Compound  Space group  Case  Method  Remark  Result
amorphous Si2Y2O7 on AlGaAs2  -  -  ML-r²SCAN with hybrid band edges  a learned potential made the glass; this method failed a lab check  electron barrier 1.89 eV
BaAgAuGeSe$_4$  No. 5  -  ML-r²SCAN+rVV10  -  bulk modulus 36.0 GPa
MnFeTi(PO4)3  R3c  at 300 K  ML-r²SCAN+U  -  isotopically pure lattice thermal conductivity 2.50 W/(m K)
junction between In$_{0.0625}$Ga$_{0.9375}$As$_{0.25}$N$_{0.75}$ and ZnS$_{1-x}$Te$_x$ (x = 0.75), (110) orientation, at the in-plane lattice constant of In$_{0.3125}$Ga$_{0.6875}$As  -  -  ML-HSE06+SOC  this method failed a lab check  electron barrier from the first layer into the second 0.77 eV
F-43m GaAs(111)B on P-4m2 Ga2AsP(001) [zincblende (100)]  -  -  ML-r²SCAN+rVV10  this method failed a lab check  work of separation 2.10 J/m²
Y$_2$SiO$_5$(001)–K(110) interface  -  -  ML-r²SCAN+rVV10  this method failed a lab check  work of separation 0.57 J/m²
Hf$_2$TaO$_2$N$_3$ (001) surface  No. 63  -  ML-r2SCAN meta-GGA  -  surface energy 1.40 J/m²
HfTe$_2$ contact to single-layer SnSe  -  -  ML-r²SCAN+rVV10  -  unrelaxed work of separation 0.33 J/m²